Surrogate-model predictions

At the surrogate r2SCAN+rVV10 level, I4/mmm ZrH2(101) on P63/mmc Ti(10-10) shows a work of separation of 3.19 J/m².
At the surrogate r2SCAN+rVV10 level, P4mm BaTiO3(110) on P-42m AgIn5Se8(001) shows a work of separation of 0.42 J/m².
At the surrogate r2SCAN+rVV10 level, a film of Pb (110) on BaF2 (110) (remark: this method failed a lab check: work of separation) shows a work of separation of 0.28 J/m².
At the surrogate r2SCAN+rVV10 level, a film of IrO2 (100) on SrAl4O7 (001) (remark: this method failed a lab check: work of separation) shows a work of separation of 2.25 J/m².